# Predictions of a model fitted to DFT for known or invented materials (not first-principles results)

Formula; Symmetry; System; Theory; Remark; Result
AlSnTe3; Cmc21; -; ML-r2SCAN+rVV10; -; estimated band gap 0.0 eV
KBa8Ag4; I4/mmm; (110) surface; ML-RPBE; -; adsorption energy of NH by RPBE -0.6 eV
titanium nickel tin (100)/tin disulfide (0001) interface; -; -; ML-r2SCAN+rVV10; this method failed a lab check; work of separation 1.9 J/m²
Ca3CdGa8Se16; P21/m; -; ML-r2SCAN+rVV10; -; mean lattice thermal conductivity with one isotope of each element at 300 K by the Boltzmann equation in r2SCAN 0.7 W/(m K)